A fitted model's guesses for real and hypothetical materials (not simulated directly).

formula & symmetry & functional & estimated band gap [eV] \\
\hline
monoclinic SnNi$_2$Ti$_2$S$_{10}$ & P2, no. 3 & ML-r2SCAN & 0.23 \\
orthorhombic TaZrCaRbO$_6$ & Cmcm, no. 63 & ML-r2SCAN & 3.28 \\
trigonal Hf$_6$CN$_2$ & P$\bar{3}$1m, no. 162 & ML-r2SCAN & 0.00 \\
orthorhombic Ag$_8$Zr$_3$SbAs & Pnma, no. 62 & ML-PBEsol & 0.00 \\